ML estimates for materials that may not exist (not first-principles results).

glassy AlSiKOx (Al:Si:K = 73:18:9)
functional: ML-r²SCAN+rVV10
remark: a learned potential made the glass
mean coordination of the cations: 4.68